At the ML-DFT-r2SCAN level, the titanium magnesium bismuth phosphide TiMgBiP [P-3m1] shows a mean interband ε2 from 800 to 2500 nm of 20.8.

According to ML-DFT-r2SCAN, the scandium tantalum manganese nitride Sc3Ta3MnN2 [P-62m] has a mean interband ε2 from 800 to 2500 nm of 32.3.

According to ML-DFT-r2SCAN, the titanium tantalum carbide Ti3Ta2C4 [C2/m] has a mean interband ε2 from 800 to 2500 nm of 30.6.

At the ML-DFT-r2SCAN level, BaIn2AgO2 [Pban] shows a mean interband ε2 from 800 to 2500 nm of 9.0.

At the ML-DFT-r2SCAN level, the Sc-Co-Al compound ScCo2Al4 [R-3m] shows a mean interband ε2 from 800 to 2500 nm of 29.9.

According to ML-r2SCAN+rVV10, the lanthanum yttrium antimonide LaYSb2 [P3_1] has a mean interband ε2 from 800 to 2500 nm of 10.2.

At the ML-DFT-r2SCAN level, the Ba-Hf-Cu compound BaHf3Cu [Pm-3m] shows a mean interband ε2 from 800 to 2500 nm of 30.6.

According to ML-r2SCAN+rVV10, Sr4Pt2Y5 [P2/m] has a mean interband ε2 from 800 to 2500 nm of 32.1.

At the ML-DFT-r2SCAN level, the vanadium niobium oxide V4NbO3 [P6_3/mmc] shows a mean interband ε2 from 800 to 2500 nm of 40.7.

At the ML-DFT-r2SCAN level, the V-Mo-Pd compound V4MoPd [P4/mmm] shows a mean interband ε2 from 800 to 2500 nm of 65.1.

At the ML-DFT-r2SCAN level, Ca2Sc4Zn2Ni2Sn7 [C2/m] shows a mean interband ε2 from 800 to 2500 nm of 29.0.

At the ML-DFT-r2SCAN level, the magnesium gold silver antimonide Mg2Au3AgSb4 [P-4m2] shows a mean interband ε2 from 800 to 2500 nm of 24.0.